## GaPb gate electrode on a-HfO2
ML-DFT-r2SCAN results
remark: a learned potential made the glass; this method failed a lab check
effective work function: 4.1 eV

## largely disordered AlCu on amorphous ZrO2
ML-DFT-r2SCAN results
remark: a learned potential made the glass; this method failed a lab check
effective work function: 3.7 eV

## Hf3La gate electrode on a-HfSiO4
ML-DFT-r2SCAN results
remark: a learned potential made the glass; this method failed a lab check
effective work function: 3.7 eV

## largely disordered Sr3Ir gate electrode on a-HfO2, with 2 interfacial O atoms per nm²
ML-DFT-r2SCAN results
remark: a learned potential made the glass; this method failed a lab check
effective work function: 3.3 eV

## Ca3Zr gate electrode on a-SiO2
ML-DFT-r2SCAN results
remark: a learned potential made the glass; this method failed a lab check
effective work function: 3.0 eV

## Pt3Y gate electrode on a-SiO2
ML-DFT-r2SCAN results
remark: a learned potential made the glass; this method failed a lab check
effective work function: 4.2 eV

## Mo3Zn gate electrode on a-SiO2
ML-DFT-r2SCAN results
remark: a learned potential made the glass; this method failed a lab check
effective work function: 4.0 eV

## largely disordered Pt3Re gate electrode on a-Al2O3, with 4.5 interfacial O atoms per nm²
ML-DFT-r2SCAN results
remark: a learned potential made the glass; this method failed a lab check
effective work function: 6.0 eV